Surrogate-model predictions

Task: estimate the surrogate HSE06 result for Ga substituting for Si next to one Cd atom in place of a host Si atom in α-quartz SiO2 (P3221).
Answer: stabilization energy of the pair in Cd_Si(0) + Ga_Si(0) → Cd_Si–Ga_Si(0) 1.29 eV

Q: What does estimated HSE06 give for indium on the hafnium site next to lanthanum on the hafnium site in monoclinic HfO2?
A: The pair binding energy (In_Hf(+1) + La_Hf(0) → In_Hf–La_Hf(+1)) is 1.25 eV.

Q: What does ML-estimated HSE06 give for As substituting for Al directly beside F at an interstitial site in θ-Al2O3?
A: The binding energy (positive if they attract) (between neutral defects) is 2.67 eV.

Q: What does ML-estimated HSE06 give for carbon on the nitrogen site next to lutetium in place of one silicon atom in beta-Si3N4 (P63/m)?
A: The energy released by the reaction C_N(+1) + Lu_Si(-1) → C_N–Lu_Si(0) is 0.85 eV.

Q: What does surrogate HSE06 give for Mo at a site normally held by Ga adjacent to substitutional Mg on the Ga site in monoclinic Ga2O3?
A: The energy released by the reaction Mg_Ga(-1) + Mo_Ga(+1) → Mg_Ga–Mo_Ga(0) is 0.48 eV.

Q: What does ML-HSE06 give for the Al_Zn-Be_In pair in crystalline InGaZnO4, with Ga and Zn ordered in rows?
A: The binding energy of the complex formed via Al_Zn(+1) + Be_In(+1) → Al_Zn–Be_In(+2) is -0.18 eV.

Q: What does ML-predicted HSE06 give for interstitial Be and the O_i defect on neighbouring sites in h-BN?
A: The neutral binding energy is 4.17 eV.

Q: What does ML-estimated HSE06 give for a complex of Zn replacing a Hf atom and a C atom at an interstitial site in HfZrO4 (Pc) (an ordered alloy)?
A: The binding energy (attraction positive) for Zn_Hf(-2) + C_i(+4) → Zn_Hf–C_i(+2) is 3.07 eV.